In₃SbS₄ in R3c by ML-r2SCAN+rVV10 (remark: without LO-TO splitting) → top optical phonon 306 cm-1
Ca₂Y₃BO₈ in I23 by ML-r2SCAN meta-GGA (remark: without LO-TO splitting) → top optical phonon 963 cm-1
RuAsO₂ in P-1 by ML-r2SCAN+U (remark: without LO-TO splitting) → top optical phonon 673 cm-1
Li₂P₃ in C2/m by ML-r2SCAN meta-GGA (remark: without LO-TO splitting) → top optical phonon 497 cm-1